README: all listed values are machine-learned estimates of what the stated method would give and should not be cited as calculations or measurements. Some random noise has been added.

Density functional theory with ML-r2SCAN meta-GGA puts the work of separation (relaxed, with the impurity staying on whichever surface gives the lower energy) for Ir(111) bonded to OsB$_{2}$(110) (ruthenium diboride type) with C at 4.5 atoms per nm² in between (remark: not checked against measurements) at 2.52 J m⁻².
This section concerns Si$_{2}$N$_{2}$O(010) (sinoite type) covered first with S at a coverage of 0.36 ML and then with Cu(001) (remark: this method failed its lab check), whose relaxed interfacial work of separation in ML-r2SCAN+rVV10 is 0.91 J m⁻².
Checked the ML-r2SCAN meta-GGA relaxed interfacial work of separation for Y(0001) bonded to Ta$_{2}$C(01$\bar{1}$1) (anti-CdI2 type) with 7.2 B atoms per square nanometre in between (remark: not checked against measurements) and got 3.7 J m⁻².
In this work, the relaxed work of adhesion for Cr(110)/Ta$_{2}$C(01$\bar{1}$1) (anti-CdI2 type) with 10.3 atoms/nm² of F between film and substrate (remark: this method has passed no lab check, and failed one on pairs that react) at the ML-r2SCAN+rVV10 level is 1.4 J m⁻².
At the ML-r2SCAN meta-GGA level, the impurity-modified work of separation for Cu(001)/Sr-terminated SrMoO$_{3}$(001) (cubic perovskite type) with a sheet density of 3.8e14 S atoms per cm² between film and substrate (remark: not checked against measurements) is 0.8 J m⁻².
The short answer is that the ML-r2SCAN meta-GGA relaxed work of separation (impurity left on the energetically preferred surface) for Nb(110) on Ru-terminated RuSi(111) (caesium chloride type) with 4.3 S atoms per square nanometre between them (remark: not checked against measurements) is 1.90 J m⁻².
The ML-r2SCAN+rVV10 functional places the relaxed work of separation (cost per unit area of detaching the film, with the impurity on the more favourable face) for an interface holding 10.6 atoms/nm² of S between Cu(001) and VN(110) (rock salt type) (remark: this method has passed no lab check, and failed one on pairs that react) at 2.0 J m⁻².
We report the ML-r2SCAN meta-GGA relaxed work of separation for a layer of Nb(110) on a substrate of YB-terminated YB$_{2}$(11$\bar{2}$1) (aluminium diboride type) with N impurities at 1.1e15 cm⁻² sandwiched between them (remark: not checked against measurements) as 2.6 J m⁻².
Result for Al(111) in contact with Ti-terminated TiB$_{2}$(0001) (aluminium diboride type) across an interface containing 10.8 atoms of O per square nanometre (remark: this method has passed no lab check, and failed one on pairs that react), ML-r2SCAN+rVV10 level, work of separation (relaxed separated slabs minus the joined interface, per unit area, with the impurity on its preferred side): 1.8 J m⁻².
Within ML-r2SCAN meta-GGA, the work of separation (relaxed separated slabs minus the joined interface, per unit area, with the impurity on its preferred side) for a film of Rh(001) on Ti$_{2}$N(111) (anti-rutile type) with 14.0 F atoms per square nanometre at the interface (remark: not checked against measurements) comes to 0.0 J m⁻².
[ML-r2SCAN+rVV10] The film-substrate work of separation (including relaxation, with the impurity remaining on the surface where it is more stable) for the interface between Pd(001) and Li$_{3}$PO$_{4}$(010) (lithiophosphate type) containing O at a coverage of 0.83 ML (remark: this method failed a lab check: a work of adhesion's change between two substrates) is 0.5 J m⁻².
In the ML-r2SCAN meta-GGA description of Tl(0001) on ZrC(001) (rock salt type) with a sheet density of 1.3e15 N atoms per cm² between them (remark: not checked against measurements), the film-substrate work of separation (including relaxation, with the impurity remaining on the surface where it is more stable) is about 0.7 J m⁻².
ML-r2SCAN+rVV10 predicts the relaxed work of separation for Pd(001) on SnO$_{2}$(101) (rutile type) with an amount of H equivalent to 0.70 ML where the two meet (remark: this method failed a lab check: a work of adhesion's change between two substrates) to be 1.5 J m⁻².
The ML-r2SCAN meta-GGA data give the relaxed interfacial work of separation for the Pd(001)/CdF$_{2}$(111) (fluorite type) interface after the addition of 4.8 atoms/nm² of B (remark: not checked against measurements) as about 0.47 J m⁻².
